Estimates for ideal, clean interfaces

- orthorhombic FeAl3Si2(110) grown on trigonal CaCd2Sb2(0001): surrogate r2SCAN+rVV10 (remark: this method failed a lab check: work of separation) work of separation 1.27 J/m²
- P-3m1 SiTe2(0001) on R-3 ZnSnF6(01-12): surrogate r2SCAN+rVV10 (remark: this method failed a lab check: work of separation) work of separation 0.19 J/m²
- NaCl-type ThP(100) grown on α-W(110): surrogate r2SCAN+rVV10 work of separation 2.98 J/m²
- orthorhombic Pd7Se4(010) grown on monoclinic Pd7Se2(001): surrogate r2SCAN+rVV10 work of separation 2.22 J/m²
- hexagonal Pm(0001) grown on hexagonal TaSi2(10-10): surrogate r2SCAN+rVV10 work of separation 3.24 J/m²
- P21/m HfTe3(001) on Fm-3m ZrO2(111): surrogate r2SCAN+rVV10 (remark: this method failed a lab check: work of separation) work of separation 0.31 J/m²
- La(001) on MgB-ended MgB2(10−14) (aluminium diboride structure): surrogate r2SCAN+rVV10 (remark: this method has passed no lab check, and failed one on pairs that react) work of separation 2.39 J/m²
- cubic ZrRh3(111) grown on hexagonal WC(11-20): surrogate r2SCAN+rVV10 work of separation 5.47 J/m²